Surrogate-model predictions

We ran ML-estimated HSE06 on the Ag_Hf-Y_Hf complex in monoclinic hafnium dioxide (remark: shallow levels aren't counted) and found that its ε(0/-1) − E_v is 0.83 eV.